Approximate values from a learned model for real and hypothetical materials (not simulated directly)

Q: What does ML-HSE06 with spin–orbit coupling give for the Ga<sub>0.5</sub>In<sub>0.5</sub>As/Al<sub>0.25</sub>In<sub>0.75</sub>P heterojunction (substrate: GaAs(001)) (remark: this method failed a lab check)?
A: The conduction band lineup (In<sub>0.75</sub>Al<sub>0.25</sub>P measured from In<sub>0.5</sub>Ga<sub>0.5</sub>As) is 0.6 eV.

Q: What does ML-HSE06 with spin–orbit coupling give for In0.4375Al0.125Ga0.4375As/Al0.5Ga0.5As on GaAs(001) (remark: this method failed a lab check)?
A: The conduction band lineup (Al<sub>0.5</sub>Ga<sub>0.5</sub>As measured from In<sub>0.4375</sub>Al<sub>0.125</sub>Ga<sub>0.4375</sub>As) is 0.6 eV.

Q: What does ML-HSE06 with spin–orbit coupling give for Al0.6875Ga0.3125Sb/In0.5625Al0.4375Sb on GaSb(001) (remark: this method failed a lab check)?
A: The conduction band lineup (In<sub>0.5625</sub>Al<sub>0.4375</sub>Sb measured from Al<sub>0.6875</sub>Ga<sub>0.3125</sub>Sb) is -0.1 eV.

Task: estimate the ML-HSE06 with spin–orbit coupling result for the GaSb<sub>0.9375</sub>As<sub>0.0625</sub>/InSb<sub>0.125</sub>As<sub>0.875</sub> heterojunction (substrate: GaSb(001)) (remark: this method failed a lab check).
Answer: conduction band lineup (InAs<sub>0.875</sub>Sb<sub>0.125</sub> measured from GaAs<sub>0.0625</sub>Sb<sub>0.9375</sub>) -0.8 eV

Q: What does ML-HSE06 with spin–orbit coupling give for the In<sub>0.1875</sub>Al<sub>0.6875</sub>Ga<sub>0.125</sub>N/Ga<sub>0.6875</sub>Al<sub>0.3125</sub>N heterojunction (substrate: ZnO(0001)) (remark: this method failed a lab check)?
A: The conduction band lineup (Al<sub>0.3125</sub>Ga<sub>0.6875</sub>N measured from In<sub>0.1875</sub>Al<sub>0.6875</sub>Ga<sub>0.125</sub>N) is 0.1 eV.

Q: What does ML-HSE06 with spin–orbit coupling give for the Al<sub>0.9375</sub>In<sub>0.0625</sub>As/AlP heterojunction (substrate: GaAs(001)) (remark: this method failed a lab check)?
A: The conduction band lineup (AlP measured from In<sub>0.0625</sub>Al<sub>0.9375</sub>As) is -0.5 eV.

Q: What does ML-HSE06 with spin–orbit coupling give for the ZnTe<sub>0.5</sub>S<sub>0.5</sub>/Mg<sub>0.625</sub>Hg<sub>0.375</sub>Se heterojunction (substrate: Al<sub>0.5</sub>Ga<sub>0.5</sub>As(001)) (remark: this method failed a lab check)?
A: The conduction band lineup (Hg<sub>0.375</sub>Mg<sub>0.625</sub>Se measured from ZnS<sub>0.5</sub>Te<sub>0.5</sub>) is -1.1 eV.

Task: estimate the ML-HSE06 with spin–orbit coupling result for the Cd<sub>0.625</sub>Zn<sub>0.375</sub>Se/Ga<sub>0.3125</sub>Al<sub>0.6875</sub>As heterojunction (substrate: InP(001)) (remark: this method failed a lab check).
Answer: conduction band lineup (Al<sub>0.6875</sub>Ga<sub>0.3125</sub>As measured from Zn<sub>0.375</sub>Cd<sub>0.625</sub>Se) 0.7 eV

Q: What does ML-HSE06 with spin–orbit coupling give for the Ge<sub>0.78125</sub>Si<sub>0.21875</sub>/Si<sub>0.875</sub>Ge<sub>0.0625</sub>Sn<sub>0.0625</sub> heterojunction (substrate: Si<sub>0.71875</sub>Ge<sub>0.28125</sub>(001)) (remark: this method failed a lab check)?
A: The conduction band lineup (Si<sub>0.875</sub>Ge<sub>0.0625</sub>Sn<sub>0.0625</sub> measured from Si<sub>0.21875</sub>Ge<sub>0.78125</sub>) is -0.3 eV.

Task: estimate the ML-HSE06 with spin–orbit coupling result for the Ge<sub>0.15625</sub>Si<sub>0.84375</sub>/Si<sub>0.25</sub>Ge<sub>0.6875</sub>Sn<sub>0.0625</sub> heterojunction (substrate: Si<sub>0.25</sub>Ge<sub>0.75</sub>(001)) (remark: this method failed a lab check).
Answer: conduction band lineup (Si<sub>0.25</sub>Ge<sub>0.6875</sub>Sn<sub>0.0625</sub> measured from Si<sub>0.84375</sub>Ge<sub>0.15625</sub>) 0.6 eV

Task: estimate the ML-HSE06 with spin–orbit coupling result for the Ga<sub>0.4375</sub>Al<sub>0.5625</sub>N/Zn<sub>0.75</sub>Mg<sub>0.25</sub>O heterojunction (substrate: AlN(10−10)) (remark: this method failed a lab check).
Answer: conduction band lineup (Mg<sub>0.25</sub>Zn<sub>0.75</sub>O measured from Al<sub>0.5625</sub>Ga<sub>0.4375</sub>N) -0.7 eV

Task: estimate the ML-HSE06 with spin–orbit coupling result for the In<sub>0.1875</sub>Al<sub>0.8125</sub>As<sub>0.625</sub>Sb<sub>0.375</sub>/Ga<sub>0.625</sub>Al<sub>0.375</sub>As heterojunction (substrate: AlAs<sub>0.75</sub>P<sub>0.25</sub>(110)) (remark: this method failed a lab check).
Answer: conduction band lineup (Al<sub>0.375</sub>Ga<sub>0.625</sub>As measured from In<sub>0.1875</sub>Al<sub>0.8125</sub>As<sub>0.625</sub>Sb<sub>0.375</sub>) 0.5 eV

Task: estimate the ML-HSE06 with spin–orbit coupling result for the Ga<sub>0.6875</sub>In<sub>0.3125</sub>As/GaSb<sub>0.8125</sub>As<sub>0.1875</sub> heterojunction (substrate: In<sub>0.375</sub>Ga<sub>0.625</sub>As(001)) (remark: this method failed a lab check).
Answer: conduction band lineup (GaAs<sub>0.1875</sub>Sb<sub>0.8125</sub> measured from In<sub>0.3125</sub>Ga<sub>0.6875</sub>As) 0.7 eV

Q: What does ML-HSE06 with spin–orbit coupling give for the Al<sub>0.5625</sub>Ga<sub>0.4375</sub>As<sub>0.8125</sub>Sb<sub>0.1875</sub>/GaAs heterojunction (substrate: GaP(001)) (remark: this method failed a lab check)?
A: The conduction band lineup (GaAs measured from Al<sub>0.5625</sub>Ga<sub>0.4375</sub>As<sub>0.8125</sub>Sb<sub>0.1875</sub>) is 0.3 eV.

Q: What does ML-HSE06 with spin–orbit coupling give for the Cd<sub>0.5</sub>Zn<sub>0.5</sub>Se/Al<sub>0.75</sub>In<sub>0.25</sub>Sb heterojunction (substrate: CdSe<sub>0.5</sub>Te<sub>0.5</sub>(110)) (remark: this method failed a lab check)?
A: The conduction band lineup (In<sub>0.25</sub>Al<sub>0.75</sub>Sb measured from Zn<sub>0.5</sub>Cd<sub>0.5</sub>Se) is 1.3 eV.

Task: estimate the ML-HSE06 with spin–orbit coupling result for Zn0.5625Cd0.4375Se/MgSe0.75Te0.25 on InP(001) (remark: this method failed a lab check).
Answer: conduction band lineup (MgSe<sub>0.75</sub>Te<sub>0.25</sub> measured from Zn<sub>0.5625</sub>Cd<sub>0.4375</sub>Se) 0.9 eV